# Values estimated by a neural network for known or invented materials (not calculations)

[ML-r2SCAN+U] MnCsPO3F3 in P21, monoclinic: shear modulus G = 16.4 GPa